Estimates, from a fitted model

ML-estimated Debye temperature Θ_D of Ni11Sb19 at 300 K: 291 kelvin

SrCu2As1.84Sb0.16 is characterized by a room-temperature ML-estimated Debye temperature Θ_D of 220 K.

Furthermore, Zn0.63Fe0.37Se exhibits an ML-estimated Debye temperature of 280 kelvin.

Reminder to self: ML-estimated Debye temperature of Mg0.75Zn2.25As0.4975Si1.4925Te0.01 = 460 kelvins.